- Pt2O3F2 (space group P-1): ML-r2SCAN and r2SCAN+rVV10 clamped-ion polarisability 13 Å³ per formula unit
- Ag2NiF4 (space group I4/mmm): ML-DFT-r2SCAN clamped-ion polarisability 9 Å³ per formula unit
- LaHfFe4O10 (space group Pna21): ML-DFT-HSE06 clamped-ion polarisability 26 Å³ per formula unit
- WMoO6 (space group P21/c): ML-DFT-HSE06 clamped-ion polarisability 16 Å³ per formula unit
- BaYAgTeSe2 (space group Cmcm): ML-DFT-HSE06 clamped-ion polarisability 27 Å³ per formula unit
- GaS6F2 (space group C2/c): ML-DFT-HSE06 clamped-ion polarisability 25 Å³ per formula unit
- RbDyTe2 (space group R-3m): ML-DFT-HSE06 clamped-ion polarisability 21 Å³ per formula unit
- CuMnGaSe3 (space group Cm): ML-DFT-HSE06 clamped-ion polarisability 22 Å³ per formula unit